Surrogate-model predictions

silicon, Ni interstitial in the first coordination shell of one F atom in place of a host Si atom by ML-predicted HSE06 -> energy gain upon F_Si(+2) + Ni_i(0) → F_Si–Ni_i(+2) 0.55 eV
HfZrO4 [Pc], Ga_Zr-Ge_Zr complex, an ordered alloy by ML-predicted HSE06 -> binding energy of the +2 complex 0.33 eV
β-Ga2O3 [C2/m], La on Ga's site next to interstitial vanadium (V, which isn't a vacancy) by ML-HSE06 -> E_bind (positive = bound) for La_Ga (q = 0) + vanadium_i (q = +1) → (La_Ga–vanadium_i) (q = +1) 0.19 eV
zinc-blende SiGe, one S atom in place of a host Si atom and an extra F atom between lattice sites on neighbouring sites, an ordered alloy by estimated HSE06 -> binding energy (positive if they attract) (S_Si(+1) + F_i(-1) → S_Si–F_i(0)) 0.63 eV
bulk 2H-MoS2, Zn-on-Mo substitution next to a single O atom replacing S by surrogate HSE06 -> pair binding energy at total charge 0 0.38 eV
wurtzite GaN, Hf at a site normally held by Ga directly beside the Na-on-Ga substitution by ML-HSE06 -> energy gain upon Hf_Ga(+1) + Na_Ga(-2) → Hf_Ga–Na_Ga(-1) 1.09 eV
InGaZnO4 [P2/m], P on In's site next to Si on Ga's site, an ordered alloy by ML-estimated HSE06 -> binding energy (positive if they attract) (Fermi level at the conduction band's bottom) 0.19 eV
3C-GaP, Li occupying one Ga site directly beside Ca on the Ga sublattice by ML-predicted HSE06 -> complex binding energy for total charge -1 0.44 eV